A fitted model's guesses for possibly hypothetical materials:

Crystal & Space group & Method & Remark & Result \\
\hline
niobium nitride (001) (rock salt type) with a lead(001) overlayer & - & ML-r2SCAN+rVV10 & this method failed a lab check & work of interfacial separation per unit area 1.0 J/m² \\
Ag12SbAs3Se16 & P21/c & ML-DFT-r2SCAN & - & r2SCAN-calculated ε_inf 11 \\
amorphous 71Nb2O5-29Sc2O3 (mol%) & - & ML-r2SCAN+rVV10 & a learned potential made the glass & Young's modulus E 85 GPa \\
hexagonal potassium phosphide (10-10)/grossite calcium dialuminate (110) & - & ML-r2SCAN+rVV10 with HSE06 band edges & - & VBM of K3P relative to CaAl4O7 3.7 eV \\
K2ThTi2InMo3O17 & P2/m & ML-r2SCAN+U and HSE06 & - & static dielectric constant 21 \\
C7H2NBr2Cl & P21/m & ML-r2SCAN+rVV10 & - & hole effective mass 4 m_0 \\
GaAg3Pd8 & P-43m & ML-DFT-r2SCAN & without LO-TO splitting & highest phonon wavenumber at q = 0 (without LO–TO splitting) 231 cm^-1 \\
CsTbCdO3 & Cmcm & ML-DFT-r2SCAN & - & r2SCAN-BTE orientationally averaged lattice thermal conductivity at room temperature in the isotopically pure limit 3.2 W/(m·K) \\